Surrogate-model predictions for real and hypothetical materials (not calculations):

a stack of two GaSnSe monolayers was studied in ML-r2SCAN+rVV10 (remark: this method failed a lab check), where its work of separation equals 0.26 J/m².